Machine-learning estimates, not calculations

## hexagonal gallium(III) nitride, vacancy–O complex (V_N–O_i)
ML-estimated HSE06 results
remark: shallow levels aren't counted
trap level E_t − E_v (+1/−1): 2.08 eV

## β-gallia (space group C2/m), Mo–Mo complex (Mo_Ga–Mo_Ga)
ML-predicted HSE06 results
remark: shallow levels aren't counted
trap level E_t − E_v (+4/+3): 1.51 eV

## monoclinic hafnium dioxide, Li–S complex (Li_Hf–S_O)
surrogate HSE06 results
remark: shallow levels aren't counted
trap level E_t − E_v (+3/+1): 1.88 eV

## zircon-type hafnium orthosilicate, Na–Cl complex (Na_Hf–Cl_i)
ML-predicted HSE06 results
remark: shallow levels aren't counted
trap level E_t − E_v (+1/0): 0.67 eV

## rutile germanium oxide (space group P4_2/mnm), Cd–F complex (Cd_Ge–F_O)
ML-predicted HSE06 results
remark: shallow levels aren't counted
trap level E_t − E_v (+1/0): 0.45 eV

## monoclinic indium gallium zinc oxide (space group P2/m), P–Si complex (P_Zn–Si_Zn), atomically ordered alloy
ML-estimated HSE06 results
remark: shallow levels aren't counted
trap level E_t − E_v (+5/+3): 1.8 eV

## alpha-aluminium oxide, Se–Ti complex (Se_O–Ti_Al)
estimated HSE06 results
remark: shallow levels aren't counted
trap level E_t − E_v (+3/+2): 0.96 eV

## B1 magnesia, Al–K complex (Al_Mg–K_i)
ML-predicted HSE06 results
remark: shallow levels aren't counted
trap level E_t − E_v (+2/0): 6.35 eV

## 2H-molybdenum(IV) sulfide (space group P6_3/mmc), Fe–vacancy complex (Fe_Mo–V_S)
estimated HSE06 results
remark: shallow levels aren't counted
trap level E_t − E_v (0/−1): 0.72 eV

## diamond cubic elemental silicon (space group Fd-3m), Se–Ti complex (Se_Si–Ti_Si)
ML-estimated HSE06 results
remark: shallow levels aren't counted
trap level E_t − E_v (+2/+1): 0.49 eV

## 4H-carborundum, Cr–N complex (Cr_Si–N_i)
ML-estimated HSE06 results
remark: shallow levels aren't counted
trap level E_t − E_v (+2/+1): 0.09 eV

## hexagonal lanthanum(III) oxide (space group P-3m1), Ge–K complex (Ge_La–K_La)
ML-estimated HSE06 results
remark: shallow levels aren't counted
trap level E_t − E_v (+2/+1): 0.27 eV

## tetragonal strontium titanium oxide (space group I4/mcm), Al–W complex (Al_Ti–W_Sr)
ML-predicted HSE06 results
remark: shallow levels aren't counted
trap level E_t − E_v (+2/+1): 2.28 eV

## wurtzite aluminium nitride (space group P6_3mc), complex of B replacing Al and the vanadium interstitial
ML-HSE06 results
remark: shallow levels aren't counted
trap level E_t − E_v (+3/+2): 1.88 eV

## cubic diamond (carbon), Si–Cr complex (Si_C–Cr_i)
surrogate HSE06 results
remark: shallow levels aren't counted
trap level E_t − E_v (+1/0): 3.65 eV

## c-BN, Zn on B's site next to a vacancy of B
ML-estimated HSE06 results
remark: shallow levels aren't counted
trap level E_t − E_v (−2/−3): 3.51 eV